Estimates, from a fitted model

Columns: ML-estimated elastic stiffness c_44 [GPa]; ML-estimated bulk modulus [GPa]
Tb₀.₇₂W₀.₂₈, 29.6, 63
PtV₂, 96, 237
NdNi₄Sb₈ (#139), 42.3, 95
Al₂Ba₃O₆ (#167), 32.3, 93
Ga₂Re, 92, 153
F₃SrTl, 15.8, 39.8
Mn₂.₄₃Fe₀.₄₇Ca₀.₀₉Ni₀.₀₃Al₁.₉₈Si₃O₁₂, 96, 178
Cs₃PSe₃, 6.8, 13.6